Pm-3m NiAl(110)/C2/c Ta2O5(110) interface
functional: ML-r2SCAN+rVV10 with HSE06 band edges
remark: this method failed a lab check
Ec − EF at the interface: 1.2 eV

Fm-3m PtSn2(111)/P6222 CrSi2(10-10) interface
functional: ML-r2SCAN+rVV10 with HSE06 band edges
remark: this method failed a lab check
Ec − EF at the interface: 1.1 eV